Er2Mn12P7 (P-6) was studied in ML-r2SCAN, where its interband contribution to ε2 at 5 eV equals 9.0.

O2AlSn3 (Amm2) was studied in ML-r2SCAN, where its interband contribution to ε2 at 5 eV equals 5.03.

Ga2HfIn (Fm-3m) was studied in ML-r2SCAN, where its interband contribution to ε2 at 5 eV equals 9.6.

Within ML-r2SCAN, Y2PdPt4Ga3 (P-4m2) is found to have an interband contribution to ε2 at 5 eV of 7.07.

BaCu4SnSb2 (P4/mmm) was studied in ML-r2SCAN, where its interband contribution to ε2 at 5 eV equals 7.30.

Within ML-r2SCAN, Ba2AgPd4Al3 (P-4m2) is found to have an interband contribution to ε2 at 5 eV of 4.14.

Within ML-r2SCAN, Y2ZrNiRh2In3 (Amm2) is found to have an interband contribution to ε2 at 5 eV of 7.61.

CaNiAgZn (R3m) was studied in ML-r2SCAN, where its interband contribution to ε2 at 5 eV equals 3.11.

Within ML-r2SCAN, IrVO2 (I-42d) is found to have an interband contribution to ε2 at 5 eV of 3.80.

Within ML-r2SCAN, Sn5Al4 (I4/mmm) is found to have an interband contribution to ε2 at 5 eV of 2.11.

Sr3ScTa18Mo6Ir4 (Pm) was studied in ML-r2SCAN, where its interband contribution to ε2 at 5 eV equals 11.6.

Within ML-r2SCAN, MgCu15Pd14Pt35 (P3) is found to have an interband contribution to ε2 at 5 eV of 4.93.

Within ML-r2SCAN, MgSc2Al2Ru6Rh (R-3m) is found to have an interband contribution to ε2 at 5 eV of 8.31.

Within ML-r2SCAN, Ca2RhTe2 (P63/mmc) is found to have an interband contribution to ε2 at 5 eV of 7.24.

ErScTi8S10 (R3) was studied in ML-r2SCAN, where its interband contribution to ε2 at 5 eV equals 6.71.

Sr2Ca2Sn3Ge3Rh8 (P4/nbm) was studied in ML-r2SCAN, where its interband contribution to ε2 at 5 eV equals 5.99.

Mg34Al22GaHg (P222) was studied in ML-r2SCAN, where its interband contribution to ε2 at 5 eV equals 1.41.

Within ML-r2SCAN, Cr3Ni17GeP7 (P-1) is found to have an interband contribution to ε2 at 5 eV of 7.79.

Within ML-r2SCAN, Ca4RhIn (F-43m) is found to have an interband contribution to ε2 at 5 eV of 3.41.

Within ML-r2SCAN, NiAuGa4 (I41/amd) is found to have an interband contribution to ε2 at 5 eV of 5.38.

CrTaP2 (P63/mmc) was studied in ML-r2SCAN, where its interband contribution to ε2 at 5 eV equals 11.4.

LaZrBIr2 (I-4m2) was studied in ML-r2SCAN, where its interband contribution to ε2 at 5 eV equals 10.6.

Y12Ag3As4Au3Se2 (P1) was studied in ML-r2SCAN, where its interband contribution to ε2 at 5 eV equals 7.51.

Within ML-r2SCAN, Mg3Cu2Ge4 (C2/m) is found to have an interband contribution to ε2 at 5 eV of 6.88.

Within ML-r2SCAN, Al2ZnNi12Pt2 (P-3m1) is found to have an interband contribution to ε2 at 5 eV of 6.19.

LaCaSb4 (Pm) was studied in ML-r2SCAN+rVV10, where its interband contribution to ε2 at 5 eV equals 7.63.

Within ML-r2SCAN, Y6Sc6NiSb4Pd (I4/mmm) is found to have an interband contribution to ε2 at 5 eV of 8.6.

La2Pt4Ge5 (Fmmm) was studied in ML-r2SCAN, where its interband contribution to ε2 at 5 eV equals 9.3.

Ba3Pt2Sn4 (C2/m) was studied in ML-r2SCAN, where its interband contribution to ε2 at 5 eV equals 6.35.

Zr9V8Cu4 (P21212) was studied in ML-r2SCAN, where its interband contribution to ε2 at 5 eV equals 8.6.

PdIrTe4 (P2/m) was studied in ML-r2SCAN+rVV10, where its interband contribution to ε2 at 5 eV equals 5.57.

Within ML-r2SCAN, Cu3Pd7P4 (C2/m) is found to have an interband contribution to ε2 at 5 eV of 6.85.